Output of a DFT surrogate for possibly hypothetical materials

According to ML-r2SCAN with HSE06 band edges, Mg2La on c-BN(001) (remark: this method failed a lab check) has a ΦBn of 3.28 eV. At the ML-r2SCAN meta-GGA level, a PtTe₂/β-Ga₂O₃(2̄01) Schottky contact shows an interface energy per unit area of 1.23 J/m². According to ML-r2SCAN with HSE06's shift, glassy TaZrHfOx (Ta:Zr:Hf = 51:35:14) (remark: a learned potential made the glass; this method failed a lab check) has a predicted Tauc gap of 4.79 eV. At the ML-r2SCAN meta-GGA level, Nb4SnB2S (space group P-6m2) shows an elastic shear modulus of 103 GPa. According to ML-r2SCAN+rVV10, glassy Mg–B–C–H (53 at.% Mg, 15 at.% B, 21 at.% C and 11 at.% H, mass density 1.953 g cm⁻³) (remark: a learned potential made the glass) has a formation energy of 0.11 eV per atom. At the ML-r2SCAN with HSE06 band edges level, a TiIr₃/4H-SiC(0001) Schottky contact (remark: this method failed a lab check) shows a ΦBn of 1.58 eV. According to ML-r2SCAN+rVV10 with HSE06 band edges, a NbAu₂(112̄0) contact on MoO₃(100) (remark: this method failed a lab check) has a ΦBn of 0.29 eV. According to ML-PBEsol + spin-orbit coupling, MgPt₇Sn₂P₂ (space group I4/mmm, No. 139) has an electrical resistivity at 300 K of 28.7 micro-ohm cm. According to ML-r2SCAN meta-GGA, U₃Co₃Sb₂Ir₂ (space group Immm, No. 71) has an elastic shear modulus of 54 GPa. At the ML-r2SCAN with hybrid band edges level, the amorphous Ba₀.₇Sc₀.₃O₁.₁₅/4H-SiC heterojunction (remark: a learned potential made the glass; this method failed a lab check) shows a CBO (Ba₀.₇Sc₀.₃O₁.₁₅ − 4H-SiC) of -0.06 eV. At the ML-r2SCAN meta-GGA level, Bi13As2 (space group C2/m) shows a plasma frequency ωp of 3.11 eV. According to ML-HSE06 hybrid DFT, Sr₂Zn₄GaSi₃ (space group P4̄m2, No. 115) has a predicted band gap of 0.00 eV. According to ML-HSE06 hybrid DFT, Hf₂Zr₃Nb₃N₈ (space group Im3̄m, No. 229) has a predicted band gap of 0.00 eV. According to ML-r2SCAN meta-GGA, Ba₈PtTa₂In (space group P2/m, No. 10) has a ΔEf of -0.13 eV per atom. At the ML-r2SCAN meta-GGA level, In₃Fe₉SbIr₃ (space group P4/mmm, No. 123) shows a predicted band gap of 0.00 eV. According to ML-r2SCAN meta-GGA, Bi2Sc7 (space group P-3m1) has a predicted band gap of 0.00 eV.